Estimated by a model fitted to DFT

3C-SiC, defect pair of the Be interstitial and a substitutional Ti impurity at the C site (Be(i)–Ti(C)); estimated HSE06; complex binding energy (Fermi level at the conduction band minimum, positive = bound) 0.78 eV